A fitted model's guesses for real and hypothetical materials

With ML-r²SCAN, we obtain for Li2CdSiS4 in P63/mmc an ε_s of 11.1. With ML-r2SCAN+rVV10, we obtain for Ti21.1Ta4.9Hf4.2Si2.3O67.5 glass (remark: a learned potential made the glass) a Young's modulus (Y) of 115 GPa. With ML-r²SCAN, we obtain for amorphous Fe0.56Al0.32B0.12 alloy (remark: a learned potential made the glass) a mass density (ρ) of 5.71 g/cm³. With ML-r²SCAN, we obtain for a neutral In vacancy in Zr5TaPt6In4P2 in C2 (In-rich) an E_f of 2.92 eV. With ML-r²SCAN, we obtain for amorphous Mo75Nb11Si14 (remark: a learned potential made the glass) a mass density (ρ) of 9.02 g/cm³. Calculations on Fm-3m Cu(100) on P3221 SiO2(10-10) with ML-r2SCAN+rVV10 with HSE06 band edges (remark: this method failed a lab check) yield a Schottky barrier height for electrons of 3.86 eV. Calculations on the lithium cerium iodide Li2CeI8 in C2/m, monoclinic with ML-HSE yield an estimated band gap of 1.48 eV. With ML-r2SCAN+rVV10, we obtain for MgGaPS in P4/ncc, tetragonal (temperature: 300) a directionally averaged lattice thermal conductivity κ_l at 300 K for a monoisotopic composition (Peierls–Boltzmann equation, r2SCAN) of 23.3 W m-1 K-1. Calculations on MoO2 (−101) (tugarinovite structure) with a Tl (0001) overlayer with ML-r2SCAN+rVV10 (remark: this method failed a lab check) yield a work of separation of 0.63 J/m^2. With ML-r2SCAN on a learned potential's paths, we obtain for O vacancy migration in strontium tantalum oxide SrTa4O11 in P6322, hexagonal (ion charge: -2, path: the easiest) a migration energy ΔE_m of 0.55 eV. Calculations on SnSe2 (0001) (P-3m1) grown on La3TaO7 (110) (Cmcm) with ML-r2SCAN+rVV10 with HSE06 band edges yield a VBO (SnSe2 − La3TaO7) of -0.13 eV. Calculations on Pt3Sn4 intermetallic in R-3m, rhombohedral with ML-r²SCAN yield a shear modulus of 37.7 GPa. Calculations on the barium platinum carbide Ba4Pt3C5 in C2/m, monoclinic with ML-r²SCAN yield a shear modulus of 22.2 GPa. Calculations on the cesium thallium selenide CsTlSe2 in C2/c, monoclinic with ML-HSE yield a high-frequency dielectric constant of 4.91. Calculations on Li2CrO2 in Immm with ML-r2SCAN+U and HSE06 yield an ε_s of 8.9. With ML-r2SCAN with hybrid band edges, we obtain for an Y0.6Ge0.4O1.24N0.31/4H-SiC stack (remark: a learned potential made the glass; this method failed a lab check) a CBO (Y0.6Ge0.4O1.24N0.31 − 4H-SiC) of 0.11 eV. Calculations on amorphous boron magnesium silicon oxynitride (B0.62Mg0.23Si0.15O0.872N0.392) with ML-r2SCAN+rVV10 (remark: a learned potential made the glass) yield a Young's modulus (Y) of 81 GPa. Calculations on a-Ta0.96Ti0.02Hf0.02Ox with ML-r2SCAN+rVV10 (remark: a learned potential made the glass) yield a Young's modulus (Y) of 93 GPa. Calculations on the RbErS2 (0001) (R-3m)/InSb (100) (F-43m) interface with ML-r2SCAN+rVV10 (remark: this method failed a lab check) yield a work of separation of 0.27 J/m^2. Calculations on the hafnium titanium manganese oxide Hf3TiMn4O12 in P1, triclinic with ML-r2SCAN+U (remark: without LO-TO splitting) yield a highest Γ-point phonon frequency of 723 cm-1. Calculations on Mn2O2BrCl in P4mm, tetragonal with ML-r²SCAN yield a hole effective mass m_h* of 1.24 m_0. With ML-r2SCAN with HSE06's shift, we obtain for a-GaBAlOx (Ga:B:Al = 79:15:6) (remark: a learned potential made the glass; this method failed a lab check) an estimated Tauc gap of 3.76 eV. Calculations on the (111) surface of Sc15Si3SbTe2N15 in P4/nmm with ML-r²SCAN yield a WF of 3.42 eV. With ML-r²SCAN, we obtain for an amorphous SiO2/HfO2 gate stack with 50% Ta–50% Y oxide dipole layer (remark: a learned potential made the glass; this method failed a lab check; the HfO2 is largely crystalline) a threshold voltage shift ΔV_th of -0.194 V.